ML estimates for possibly hypothetical materials.

## Al2CrS4 (#2), neutral vacant sulfur site (VS), S-rich
ML-r2SCAN+rVV10 results
defect formation enthalpy ΔH_f: 3.32 eV

## ML GeS in contact with TaN(100)
ML-r2SCAN+rVV10 with HSE06 band edges results
remark: this method failed a lab check
barrier height Φ_Bn: 0.79 eV

## V (Im-3m), dilute Nb solute
ML-r²SCAN results
enthalpy of solution from the pure element: 0.22 eV

## crystalline W3TiN4 in contact with HfO2
ML-r²SCAN results
remark: a learned potential made the glass
work of separation with slabs frozen at the interface geometry: 2.39 J/m^2

## melt-quenched amorphous LaHfZrSiOxNy (La:Hf:Zr:Si = 49:32:12:7, O:N = 84:16)
ML-r²SCAN results
remark: a learned potential made the glass
DC dielectric constant: 22.9

## Ba9As2PN3 (#194), interstitial nitrogen (N_i)
ML-HSE06 results
remark: further charges may be stable
trap level E_t − E_v (0/−1): 0.95 eV

## Fe3W in contact with HfO2
ML-r²SCAN results
remark: a learned potential made the glass
work of separation with slabs frozen at the interface geometry: 2.55 J/m^2

## MgZn2O3 (#9), zinc-on-oxygen antisite (ZnO)
ML-HSE06 results
remark: further charges may be stable
trap level E_t − E_v (+1/0): 2.61 eV

## Au(111) on a NiGe(011) substrate
ML-r2SCAN+rVV10 results
remark: this method failed a lab check
work of interfacial separation per unit area: 2.03 J/m^2

## amorphous Sb25Se75
ML-r2SCAN with HSE06's shift results
remark: a learned potential made the glass; this method failed a lab check
predicted Tauc optical gap: 1.20 eV

## K3Ba2NpO6 (C2/m)
ML-r²SCAN results
effective hole mass: 24.9 m_0

## BaMg2N2 (#164), vacant nitrogen site (VN)
ML-HSE06 results
remark: further charges may be stable
trap level E_t − E_v (+1/0): 2.25 eV

## silicon diselenide (#72), calcium substituting for silicon (CaSi)
ML-r2SCAN+rVV10 with HSE06 band edges results
remark: further charges may be stable
trap level E_t − E_v (0/−1): 0.99 eV

## KAgSnS3 (Pc)
ML-r²SCAN results
shear modulus G: 9.7 GPa

## Ag host with In solute at T = 700 K
ML-r²SCAN results
Gibbs free energy of grain boundary segregation: -0.12 eV

## Ni(111) on an YAlO3(100) substrate
ML-r2SCAN+rVV10 with HSE06 band edges results
barrier height Φ_Bn: 3.39 eV

## FePt/ZnO(10-10) interface
ML-r²SCAN results
interfacial energy: 2.03 J/m^2

## HfZn3 (#71), (015)-oriented surface
ML-r²SCAN results
surface formation energy: 1.60 J/m^2

## BaxCa1−xTiO3 (x = 0.5)/SrZrO3 heterojunction, (001) orientation, at the in-plane lattice constant of La0.5Y0.5ScO3
an ML model of a dielectric-dependent hybrid+SOC results
remark: this method failed a lab check
ΔE_c (SrZrO3 relative to Ba0.5Ca0.5TiO3): 1.80 eV

## NaCu2O3 (Pmmn)
ML-r²SCAN results
bulk modulus B_0: 62 GPa

## ML MoSe2 in contact with Tl(0001)
ML-r2SCAN+rVV10 results
unrelaxed interfacial cleavage energy: 0.48 J/m^2

## amorphous Si62Sn30Al8 oxynitride with 64% N
ML-r2SCAN+rVV10 results
remark: a learned potential made the glass
mass density: 4.12 g/cm3

## BaxSr1−xTiO3 (x = 0.5)/SrTiO3 heterojunction, (001) orientation, at the in-plane lattice constant of SrTi0.5Ge0.5O3
an ML model of a dielectric-dependent hybrid+SOC results
remark: this method failed a lab check
ΔE_c (SrTiO3 relative to Ba0.5Sr0.5TiO3): 0.13 eV

## Ga6Te5Se (#36), (100)-oriented surface
ML-r²SCAN results
surface formation energy: 0.25 J/m^2